Estimated by a model fitted to DFT

Formula & Functional & Remark & Work of separation W_sep [J/m²] \\
\hline
hexagonal ScTe (10-10) on top of cubic LaH₂ (111) & ML-estimated r2SCAN+rVV10 & - & 0.92 \\
tetragonal NbAs (001) on top of rhombohedral GeTe (11-20) & ML-estimated r2SCAN+rVV10 & this method failed a lab check: work of separation & 2.89 \\
rhombohedral KPrS₂ (0001) on top of tetragonal BaTiO₃ (110) & ML-estimated r2SCAN+rVV10 & - & 0.41 \\
orthorhombic Ca₃VN₃ (100) on top of orthorhombic CaNb₂O₆ (010) & ML-estimated r2SCAN+rVV10 & - & 1.37 \\
cubic TmMg (100) on top of cubic Ti₃AlC (100) & ML-estimated r2SCAN+rVV10 & - & 2.64 \\
Fm-3m BaO(100) on P-1 CaGe2O5(10-1) & ML-estimated r2SCAN+rVV10 & - & 0.93 \\
hexagonal InGaO₃ (0001) on top of cubic K₂PdCl₆ (111) & ML-estimated r2SCAN+rVV10 & - & 0.42 \\
tetragonal NbAs (001) on top of orthorhombic YSi (111) & ML-estimated r2SCAN+rVV10 & - & 3.39 \\
tetragonal Pa (110) on top of monoclinic Al₂O₃ (100) & ML-estimated r2SCAN+rVV10 & this method failed a lab check: work of separation & 1.31 \\
hexagonal Pt₂Si₃ (10-10) on top of orthorhombic YGe₃ (010) & ML-estimated r2SCAN+rVV10 & - & 2.56 \\
rhombohedral KPrO₂ (10-14) on top of cubic ZnS (110) & ML-estimated r2SCAN+rVV10 & - & 0.59 \\
P21/m MoTe2(001) on P-3m1 HfS2(0001) & ML-estimated r2SCAN+rVV10 & this method failed a lab check: work of separation & 0.3 \\
Fm-3m Cu(111) on C2/c CaGa4O7(20-1) & ML-estimated r2SCAN+rVV10 & this method failed a lab check: work of separation & 1 \\
Pnma NiSi(001) on Fm-3m Co2MnSi(111) & ML-estimated r2SCAN+rVV10 & - & 4.34 \\
R-3m Bi(0001) on Fm-3m Co2MnGa(110) & ML-estimated r2SCAN+rVV10 & - & 1.24 \\
rhombohedral Bi₂Te₂Se (0001) on top of cubic ZnTe (111)B & ML-estimated r2SCAN+rVV10 & - & 0.28 \\
tetragonal Ta₂Se (001) on top of hexagonal AlTi₄N₃ (0001) & ML-estimated r2SCAN+rVV10 & - & 2.2 \\
cubic ZrC (100) on top of tetragonal MoO₂ (001) & ML-estimated r2SCAN+rVV10 & - & 2.68 \\
I41/amd TiO2(101) on I41/a BaMoO4(101) & ML-estimated r2SCAN+rVV10 & - & 0.91 \\
monoclinic TaTe₂ (20-1) on top of trigonal MgI₂ (0001) & ML-estimated r2SCAN+rVV10 & this method failed a lab check: work of separation & 0.21 \\
cubic TlCl (110) on top of triclinic HfZrO₄ (001) [baddeleyite (001)] & ML-estimated r2SCAN+rVV10 & - & 0.66 \\
Cmcm HfGe2(010) on P-3m1 Ho2O2Se(01-11) & ML-estimated r2SCAN+rVV10 & this method failed a lab check: work of separation & 1.58 \\
Pbcn V2C(010) on Fm-3m Ag(100) & ML-estimated r2SCAN+rVV10 & - & 2.4 \\
tetragonal MnPt (001) on top of orthorhombic Y₃Ge₅ (001) & ML-estimated r2SCAN+rVV10 & - & 3.36 \\
P-3m1 SrMg2Sb2(10-11) on R-3m LiCoO2(10-14) & ML-estimated r2SCAN+rVV10 & - & 0.83 \\
cubic YbIn (110) on top of tetragonal AgAlS₂ (101) & ML-estimated r2SCAN+rVV10 & this method failed a lab check: work of separation & 1.78 \\
cubic PaN (111) on top of orthorhombic GeF₂ (101) & ML-estimated r2SCAN+rVV10 & this method failed a lab check: work of separation & 3.11 \\
Cmcm YSi(001) on I41/a CaWO4(101) & ML-estimated r2SCAN+rVV10 & this method failed a lab check: work of separation & 0.9 \\
P-6m2 ZrTe(10-11) on Fd-3m MgCu2(100) & ML-estimated r2SCAN+rVV10 & - & 2.16 \\
monoclinic MoO₂ (10-1) on top of tetragonal MgF₂ (110) & ML-estimated r2SCAN+rVV10 & this method failed a lab check: work of separation & 1.07 \\
I4/mmm TaNi2(110) on Fm-3m Cu(110) & ML-estimated r2SCAN+rVV10 & - & 3.67 \\
cubic Cu (110) on top of cubic LaMg₃ (111) & ML-estimated r2SCAN+rVV10 & - & 2.41 \\